* CaAg4F6 (space group P1), F and Ag on each other's sites, charge: 0: ML-r²SCAN energy to exchange two nearby atoms 0.86 eV